{"formula": "amorphous P43Ga2Te55", "xc": "ML-r²SCAN+rVV10", "remark": "a learned potential made the glass", "tensile modulus [GPa]": 21.4}
{"formula": "NaCa2IBr2ClF", "sg": "P1", "case": "(01-1) facet", "xc": "ML-r²SCAN+rVV10", "specific surface energy [J/m^2]": 0.28}
{"formula": "Cu2PdTe6", "sg": "P-31m", "case": "(2-1-12) facet", "xc": "ML-r²SCAN+rVV10", "electron work function [eV]": 4.86}
{"formula": "Sr8PoTe6O", "sg": "P2/c", "xc": "ML-r²SCAN+rVV10", "remark": "without LO-TO splitting", "highest optical phonon frequency at Γ [cm-1]": 287}
{"formula": "Ca5La6B18O6SeS36", "sg": "P1", "xc": "ML-DFT-HSE06", "formation energy per atom [eV atom⁻¹]": -1.48}
{"formula": "Sn0.45Ge0.13Te0.42 glass", "xc": "ML-r²SCAN+rVV10", "remark": "a learned potential made the glass", "formation energy per atom [eV atom⁻¹]": -0.01}
{"formula": "TlPtIO6", "sg": "P-31c", "xc": "ML-DFT-r2SCAN", "hole eff. mass [m_0]": 2.01}
{"formula": "1L-SnSe/Sn(100)", "xc": "ML-r²SCAN+rVV10 with HSE06 band edges", "remark": "this method failed a lab check", "Schottky barrier height for electrons [eV]": 0.72}
{"formula": "YZr2Ag9", "sg": "R-3m", "xc": "ML-DFT-r2SCAN", "predicted VBM–CBM gap [eV]": 0.00}
{"formula": "TiB2 on top of 3C-SiC(001)", "xc": "ML-r²SCAN with HSE06 band edges", "remark": "this method failed a lab check", "Schottky barrier height for electrons [eV]": 0.32}
{"formula": "L10 NbIr(100)/hexagonal MoN(11-20) interface", "xc": "ML-r²SCAN+rVV10", "remark": "this method failed a lab check", "work of separation [J/m^2]": 4.80}
{"formula": "amorphous Sb33As21Ge4Se42", "xc": "ML-DFT-r2SCAN", "remark": "a learned potential made the glass", "static k value": 23.1}